Surrogate-model predictions

| Crystal | Space group | System | Theory | Remark | Result |
|---|---|---|---|---|---|
| β-Si3N4 | - | nearest-neighbor Y_Si–O_i pair | estimated hybrid DFT (HSE06) | shallow levels aren't counted | charge-state transition level (−/0) referenced to the VBM 1.04 eV |
| ceria (cerium(IV) oxide) | - | complex of manganese at the cerium position and scandium at the cerium position | surrogate hybrid DFT (HSE06) | shallow levels aren't counted | charge-state transition level (2+/3+) referenced to the VBM 0.55 eV |
| α-quartz SiO2 | P3221 | C on O's site next to Cd on Si's site | ML-hybrid DFT (HSE06) | shallow levels aren't counted | charge-state transition level (−/0) referenced to the VBM 4.18 eV |
| wurtzite GaN | P63mc | nearest-neighbor As_Ga–F_N pair | surrogate hybrid DFT (HSE06) | shallow levels aren't counted | charge-state transition level (0/2+) referenced to the VBM 2.54 eV |
| CuAu-I ordered InGaAs2 | P-4m2 | Ba on Ga's site next to interstitial H, an ordered alloy | ML-predicted hybrid DFT (HSE06) | shallow levels aren't counted | charge-state transition level (0/+) referenced to the VBM 0 eV |
| ordered Hf0.5Zr0.5O2 | Pc | nearest-neighbor Al_Zr–Be_Zr pair, modeled as an ordered alloy | surrogate hybrid DFT (HSE06) | shallow levels aren't counted | charge-state transition level (−/0) referenced to the VBM 1.24 eV |
| monoclinic ZrO2 | P21/c | nearest-neighbor Be_Zr–C_Zr pair | surrogate hybrid DFT (HSE06) | shallow levels aren't counted | charge-state transition level (+/2+) referenced to the VBM 0.59 eV |
| 2H-WSe2 | P63/mmc | S on Se's site next to Sr on W's site | ML-predicted hybrid DFT (HSE06) | shallow levels aren't counted | charge-state transition level (−/0) referenced to the VBM 0.57 eV |
| beta-Ga2O3 | C2/m | nearest-neighbor Co_i–Li_i pair | ML-estimated hybrid DFT (HSE06) | shallow levels aren't counted | charge-state transition level (2+/3+) referenced to the VBM 2.13 eV |
| 2H-MoS2 | - | nearest-neighbor Al_Mo–Ta_Mo pair | ML-predicted hybrid DFT (HSE06) | shallow levels aren't counted | charge-state transition level (2−/−) referenced to the VBM 0.34 eV |
| tetragonal SrTiO3 | I4/mcm | nearest-neighbor Ge_Sr–Ni_i pair | surrogate hybrid DFT (HSE06) | shallow levels aren't counted | charge-state transition level (3+/4+) referenced to the VBM 1.83 eV |
| β-SiC | - | nearest-neighbor Cl_C–S_C pair | estimated hybrid DFT (HSE06) | shallow levels aren't counted | charge-state transition level (3+/4+) referenced to the VBM 0.72 eV |
| HfO2 | Pca21 | nearest-neighbor Mg_Hf–Li_i pair | ML-hybrid DFT (HSE06) | shallow levels aren't counted | charge-state transition level (−/+) referenced to the VBM 0.97 eV |
| MgO | Fm-3m | nearest-neighbor La_Mg–N_O pair | surrogate hybrid DFT (HSE06) | shallow levels aren't counted | charge-state transition level (0/+) referenced to the VBM 1.91 eV |
| HfSiO4 | I41/amd | Ta on Si's site next to a vacancy of O | ML-estimated hybrid DFT (HSE06) | shallow levels aren't counted | charge-state transition level (0/+) referenced to the VBM 4.7 eV |
| h-BN | P63/mmc | Ge on B's site next to a vacancy of B | ML-hybrid DFT (HSE06) | shallow levels aren't counted | charge-state transition level (−/0) referenced to the VBM 3.07 eV |